# Approximate values from a learned model (not first-principles results)

1. amorphous Zn66Ag17Si17 oxide: ML-r2SCAN+rVV10 (remark: a learned potential made the glass) material density 5.3 g/cm^3
2. amorphous Hf31Sb21Se48: ML-r2SCAN+rVV10 (remark: a learned potential made the glass) material density 8.0 g/cm^3
3. a-Si19La13Ca5.2O62.8: ML-r2SCAN+rVV10 (remark: a learned potential made the glass) material density 4.1 g/cm^3
4. TaFeB amorphous alloy (atomic ratio Ta:Fe:B = 71:11:18): ML-r2SCAN (remark: a learned potential made the glass) material density 15.0 g/cm^3